Machine-learning estimates, not calculations

Formula	Theory	Remark	Work of separation [J/m²]
trigonal GeO₂ (011̄1)/Bi₄Si₃O₁₂ (110)	ML-r2SCAN+rVV10	-	1.59
CuZn (110) on top of TiAl-terminated Ti₃AlN (111) (antiperovskite type)	ML-r2SCAN+rVV10	this method has passed no lab check, and failed one on pairs that react	3.34
Ce (111) on top of Ga₂O₃ (010) (β-gallia structure)	ML-r2SCAN+rVV10	this method failed a lab check: a work of adhesion's change between two substrates	3.19
LuMg (100)/Ga₂Se₃ (010)	ML-r2SCAN+rVV10	this method failed a lab check: work of separation	2.63